At the ML-r2SCAN+U level, BaSrMo3O8 [P63mc] shows an energy separation between the two lowest conduction bands of 0.02 eV.
According to ML-r2SCAN+rVV10, C8H20Cl5Hg2N [P-1, #2] has an energy separation between the two lowest conduction bands of 0.45 eV.
According to ML-r2SCAN, K2MgRuH6 [P-3m1] has an energy separation between the two lowest conduction bands of 0.48 eV.
According to ML-r2SCAN, Rb2KAlH6 [Fm-3m, #225] has an energy separation between the two lowest conduction bands of 2.31 eV.
At the ML-r2SCAN+rVV10 level, InClF2 [P3221] shows an energy separation between the two lowest conduction bands of 2.27 eV.
According to ML-r2SCAN, K2SbF5 [P21/c, #14] has an energy separation between the two lowest conduction bands of 0.04 eV.
At the ML-r2SCAN level, Ca2SnS3 [Cm, #8] shows an energy separation between the two lowest conduction bands of 0.74 eV.
At the ML-r2SCAN level, MgGaAsTe [R3m, #160] shows an energy separation between the two lowest conduction bands of 1.63 eV.